Estimates from a network trained on simulations for possibly hypothetical materials (not first-principles results)

- Fm-3m Cu(111) on P-3m1 CaZn2P2(10-11): ML-r2SCAN+rVV10 with HSE06 band edges (remark: this method failed a lab check) n-type barrier height 0.76 eV
- Ti3Ni4As4 (space group Immm), Ti migration by the interstitial mechanism, path: the easiest: ML-r2SCAN on a learned potential's paths migration energy barrier 1.14 eV
- BaGe(BO3)2 (space group R-3), at 300 K: ML-DFT-r2SCAN κ_lat without phonon-isotope scattering 5.9 W/mK
- Y5Sn3 on GaAs (100): ML-DFT-r2SCAN γ_int -0.95 J/m²
- TaVGe2 (110) (space group C2/c): ML-DFT-r2SCAN γ_surf 1.65 J/m²
- SnAl2Se4 (space group R-3m): ML-r2SCAN+rVV10 average linear thermal expansion coefficient at room temperature 11.5 ×10⁻⁶ K⁻¹
- interface of Ag0.5K0.5NbO3 with KTaO3, strained to KSbO3 (001): an ML model of a dielectric-dependent hybrid+SOC (remark: this method failed a lab check) band offset VBM(K0.5Ag0.5NbO3) − VBM(KTaO3) 0.52 eV
- alpha-tantalum metal, Ti at infinite dilution: ML-DFT-r2SCAN enthalpy of solution from the pure element 0.30 eV